triclinic ZnCrSeF5 (P1) / ML-r²SCAN+U and HSE06 / largest shear d 15 pC/N
Sc2Rh5SnB2 (P4/mbm) / ML-r2SCAN / interband ε2 (1.5 eV) 21
ruthenium diantimonide (101)/bismuth selenide (0001) interface / ML-r²SCAN+rVV10 / shortest distance across 2.7 Å
rhombohedral TlLaSe2 (R-3m) / ML-r²SCAN shifted to the HSE06 gap / onset of direct absorption at 10 per μm 3.4 eV
FMoGe (I4/mmm) / ML-r2SCAN (remark: probably metallic, and in good metals electrons carry most of the heat) / minimum lattice thermal conductivity 0.9 W/(m K)
triclinic Cs3YTa3PH12O19 (P-1) / ML-r2SCAN / ionic permittivity 6
orthorhombic YMnSe3 (Pnma) / ML-r2SCAN / zero point energy 25 meV/atom
monoclinic Mg3Nb3Co3S10O5 (P21) / ML-r²SCAN+U / electron density of states mass 4 m_e